ML-r2SCAN meta-GGA gives Sr3B2N4 [Fd-3m] a hole mass of 1.89 m_0. ML-r2SCAN+rVV10 predicts that triclinic C16H10NiN12 [#2] has a hole mass of 8.4 m_0. ML-r2SCAN meta-GGA gives orthorhombic Be2SiON2 [#26] a hole mass of 1.34 m_0. ML-r2SCAN meta-GGA gives monoclinic InBiSeS2 [#11] a hole mass of 1.01 m_0. ML-r2SCAN+rVV10 gives triclinic Si15H15AgN2O3 [#2] a hole mass of 2.61 m_0. ML-r2SCAN+rVV10 predicts that P2PtPb8O13 [Pbcm] has a hole mass of 2.93 m_0. ML-r2SCAN+rVV10 predicts that cubic InAgCs2Br6 [#225] has a hole mass of 0.69 m_0. ML-r2SCAN+rVV10 gives orthorhombic SnSc2Fr6As6 [#72] a hole mass of 1.44 m_0. ML-r2SCAN+rVV10 predicts that C18H12TlN3O2 [P-1] has a hole mass of 6.9 m_0. ML-r2SCAN+U gives monoclinic TlCoCl4·H2O [#15] a hole mass of 2.26 m_0. ML-r2SCAN meta-GGA predicts that triclinic AlMgNa2F8 [#1] has a hole mass of 16.4 m_0. ML-r2SCAN+U gives monoclinic BaMo3O14P2 [#11] a hole mass of 6.5 m_0. ML-r2SCAN meta-GGA predicts that BiAlSn6O16 [Cm] has a hole mass of 2.14 m_0. ML-r2SCAN meta-GGA predicts that orthorhombic NH4I3 [#62] has a hole mass of 1.31 m_0. ML-r2SCAN meta-GGA gives Bi2Zr4O11 [C2/c] a hole mass of 3.4 m_0. ML-r2SCAN+rVV10 predicts that orthorhombic CaTlCl3 [#62] has a hole mass of 2.77 m_0. ML-r2SCAN+rVV10 predicts that monoclinic Tl4TiTe4Se6S4 [#6] has a hole mass of 0.52 m_0. ML-r2SCAN+rVV10 gives Sc4As2S3 [P-3m1] a hole mass of 0.57 m_0. ML-r2SCAN meta-GGA predicts that benitoite-type CdKP3O9 has a hole mass of 4.0 m_0. ML-r2SCAN meta-GGA predicts that monoclinic Tb7Te5F11 [#5] has a hole mass of 0.60 m_0. ML-r2SCAN+rVV10 gives orthorhombic NpSc2Li3Te6 [#51] a hole mass of 0.93 m_0. ML-r2SCAN+U predicts that ZnNiTiO(PO4)2 [Pnma] has a hole mass of 4.4 m_0. ML-r2SCAN+U gives rhombohedral MnMgBi2O6 [#146] a hole mass of 3.4 m_0. ML-r2SCAN+rVV10 predicts that monoclinic LiNH3I [#11] has a hole mass of 1.94 m_0. ML-r2SCAN+rVV10 predicts that NpSe2Br2 [C2/m] has a hole mass of 5.7 m_0. ML-r2SCAN+rVV10 predicts that monoclinic HfAlInO5 [#10] has a hole mass of 3.18 m_0. ML-r2SCAN+rVV10 predicts that orthorhombic GaBa2SbS5 [#62] has a hole mass of 2.44 m_0. ML-r2SCAN+rVV10 gives orthorhombic Mg3Sr2S5 [#36] a hole mass of 1.58 m_0. ML-r2SCAN+rVV10 predicts that hexagonal LiTcSe4·3H2O [#186] has a hole mass of 2.85 m_0. ML-r2SCAN meta-GGA predicts that monoclinic ScY3S6 [#11] has a hole mass of 0.75 m_0. ML-r2SCAN meta-GGA gives orthorhombic ordered Na0.5Li0.5YS2 [#74] a hole mass of 1.11 m_0. ML-r2SCAN meta-GGA gives trigonal PuMnNaO6 [#149] a hole mass of 5.7 m_0.